{"formula": "Si0.90625Sn0.09375/Si0.875Ge0.125 on Si0.875Sn0.125(001)", "xc": "ML-HSE06 with spin–orbit coupling", "remark": "this method failed a lab check", "conduction-band offset (Si₀.₈₇₅Ge₀.₁₂₅ minus Si₀.₉₀₆₂₅Sn₀.₀₉₃₇₅) [eV]": -0.12}
{"formula": "CdInSbTe", "sg": "No. 160", "case": "substitutional gallium on the tellurium site (GaTe), in the growth regime where the defect forms most readily", "xc": "ML-r2SCAN+rVV10 with HSE06 band edges", "remark": "further charges may be stable", "defect formation energy at mid-gap [eV]": 1.29}
{"formula": "amorphous Hf38N28Sr26La8 oxynitride with 11% N", "xc": "ML-r2SCAN+rVV10", "remark": "a learned potential made the glass", "Young modulus [GPa]": 89}
{"formula": "CaB₂C₂", "sg": "No. 140", "case": "substitutional lanthanum on the calcium site (LaCa)", "xc": "ML-HSE", "remark": "further charges may be stable", "(+/0) thermodynamic transition level above the valence band edge [eV]": 0.93}